Surrogate-model predictions

With ML-predicted r²SCAN, we obtain for Ba migration by the interstitial mechanism in HfO2 (space group Pca21) (polar orthorhombic, charge +2) a migration barrier of 2.01 eV. With ML-estimated HSE06, we obtain for a Cl–Cl defect pair (Cl_i–Cl_C) in 4H-SiC (remark: shallow levels aren't counted) a donor level (0/+) above Ev of 2.42 eV.